Fm-3m BaTe(100) on F-43m CdS(110)
functional: ML-r2SCAN+rVV10
remark: this method failed a lab check
W$_{sep}$: 0.46 J m-2

PdCoO$_2$ (01$\bar{1}$2)/Hf$_2$S (0001) junction
functional: ML-r2SCAN+rVV10
remark: this method failed a lab check
W$_{sep}$: 4.80 J m-2

CdTe (110)/c-BN (100) junction
functional: ML-r2SCAN+rVV10
remark: this method failed a lab check
W$_{sep}$: 0.60 J m-2

CrB (111)/GaAs (110) junction
functional: ML-r2SCAN+rVV10
remark: this method failed a lab check
W$_{sep}$: 1.65 J m-2

MgAl$_2$O$_4$ (111)/AlInP$_2$ (100) [zincblende (110)] junction
functional: ML-r2SCAN+rVV10
remark: this method failed a lab check
W$_{sep}$: 1.94 J m-2

RuAl (100)/TaS$_3$ (10$\bar{2}$) junction
functional: ML-r2SCAN+rVV10
remark: this method failed a lab check
W$_{sep}$: 3.26 J m-2

MgPd (100)/BaMg$_2$As$_2$ (10$\bar{1}$1) junction
functional: ML-r2SCAN+rVV10
remark: this method failed a lab check
W$_{sep}$: 1.61 J m-2

InGaSb$_2$ (001) [zincblende (100)]/NaN$_3$ (11$\bar{2}$0) junction
functional: ML-r2SCAN+rVV10
remark: this method failed a lab check
W$_{sep}$: 0.31 J m-2